Estimated by a model fitted to DFT

Formula  System  Method  Binding energy with the Fermi level at the host's own trapped hole's level [eV]
monoclinic HfO2  complex of S in place of one O atom and a Na interstitial  ML-HSE06  -1.74